{"compound": "Cs2ScICl6", "space_group": "I4/mmm", "method": "ML-r²SCAN+rVV10", "average electron effective mass [m₀]": 1.64}
{"compound": "trigonal AlPO4 (10-10)/rhombohedral InSe (0001) heterointerface", "method": "ML-r²SCAN+rVV10 with HSE06 band edges", "VBM of AlPO4 relative to InSe [eV]": -5.10}
{"compound": "AlAs (001)/YPd3 interface", "method": "ML-r2SCAN meta-GGA", "specific interfacial energy [J/m^2]": 0.35}
{"compound": "R-3m KNdS2(10-14) on P-43m Cu3TaSe4(110)", "method": "ML-r²SCAN+rVV10", "remark": "this method failed a lab check", "work of separation [J/m^2]": 0.74}